Estimates, from a fitted model

# ML-estimated formation enthalpy [eV per atom]; ML-estimated average volume per atom [Å³]; ML-estimated characteristic Debye temperature [K]; ML-estimated compression modulus [GPa]
orthorhombic Zn1.9Sr0.1NBr (#33): -0.69, 18.51, 290, 68
Ag3As: 0.03, 17.70, 195, 86
HfCa4N4: -1.32, 16.73, 429, 97
K6BaPrEr2Cl17: -2.52, 29.4, 196, 19.6
Ge0.9Ga0.1: 0.00, 21.8, 323, 68
Pr2Cu3Br5Cl7: -1.50, 26.6, 165, 21.0
CsDyF4: -3.95, 18.58, 235, 42.6
LiSb: -0.44, 22.5, 217, 28.8